These calculated values have been blurred a little, so none is exact

formula; space group; case; theory; remark; result
aluminum nitride; -; Cr hopping between interstitial positions, net charge 0; approximate hybrid DFT (HSE06); "At the highest saddle the closed shell isn't the lowest electronic state; If the spin changes on the way, to 4 unpaired electrons, the barrier in r2SCAN could be as low as 1.31 eV; If the spin changes on the way, to 4 unpaired electrons, the barrier in HSE06 could be as low as 1.23 eV; If the spin changes on the way, to 2 unpaired electrons, the barrier in r2SCAN in the smaller cell could be as low as 1.58 eV"; Em in the (0 0 1) plane 2.93 eV
monoclinic hafnium oxide; -; C_{O}-Ba_{Hf} complex; approximate hybrid DFT (HSE06); "the host may rearrange around Ba_Hf–C_O(+4); Ba_Hf–C_O(+4) may not be converged"; trap level Et − Ev (+4/+2) 2.09 eV
alpha-alumina; R-3c; O_{i}-Hf_{Al} complex; approximate hybrid DFT (HSE06); the host may rearrange around Hf_Al–O_i(-2); binding energy Eb (Hf_{Al}× + O_{i}′′ ⇌ (Hf_{Al}–O_{i})′′, energy released on pairing) 1.46 eV
bixbyite scandium oxide; Ia-3; diffusion of the Ga_{Sc}-v_{Sc} complex, triply negative; approximate DFT (r2SCAN); -; E_mig for 3D diffusion 2.43 eV
cubic indium oxide; -; Si_{In}-N_{O} complex; approximate hybrid DFT (HSE06); -; trap level Et − Ev (+4/+3) 1.41 eV
HZO; Pc; W_{Hf}-Sr_{Hf} complex, ordered alloy phase; approximate hybrid DFT (HSE06); -; binding energy Eb (Sr_{Hf}′′ + W_{Hf}′ ⇌ (Sr_{Hf}–W_{Hf})′′′, energy released on pairing) -0.6 eV
4H-silicon carbide; P6_3mc; F_{C}-C_{Si} complex; approximate hybrid DFT (HSE06); -; binding energy Eb (C_{Si}× + F_{C}′ + 2 e⁻ ⇌ (C_{Si}–F_{C})′′′, energy released on pairing) 2.43 eV
alpha-quartz silica; -; v_{O}-F_{O} complex; approximate hybrid DFT (HSE06); -; binding energy Eb (F_{O}′ + v_{O}× ⇌ (F_{O}–v_{O})′, energy released on pairing) 0.29 eV
gallium nitride; -; Si_{Ga}-O_{N} complex; approximate hybrid DFT (HSE06); -; trap level Et − Ev (+2/0) 3.02 eV
silicon; -; S_{Si}-Pt_{Si} complex; approximate hybrid DFT (HSE06); -; binding energy Eb (neutral defects, energy released on pairing) 2.38 eV
monoclinic gallium oxide; -; Ge_{Ga}-F_{O} complex; approximate hybrid DFT (HSE06); -; binding energy Eb (F_{O}• + Ge_{Ga}• ⇌ (F_{O}–Ge_{Ga})••, energy released on pairing) -0.99 eV
MgO; Fm-3m; Ga on Mg's site next to Sc on Mg's site; approximate hybrid DFT (HSE06); -; binding energy Eb (neutral defects, energy released on pairing) 1.51 eV
zinc-blende GaAs; F-43m; Mg on Ga's site next to Si on As's site; approximate hybrid DFT (HSE06); -; binding energy Eb (EF = Ev + Eg/2, energy released on pairing) -1.07 eV
rutile tin dioxide; -; Zn_{Sn} defect; approximate hybrid DFT (HSE06); -; trap level Et − Ev (-1/-2) 1.61 eV
BN; F-43m; Zr migration by the vacancy mechanism, zinc-blende, on B's site, paired with a vacancy of B, charge -2; approximate DFT (r2SCAN); -; E_mig for 3D diffusion 5.28 eV
zinc oxide; -; v_{Zn}-v_{Zn} complex; approximate hybrid DFT (HSE06); "the host may rearrange around v_Zn–v_Zn(0); the host may rearrange around v_Zn–v_Zn(-1)"; trap level Et − Ev (0/-1) 1.21 eV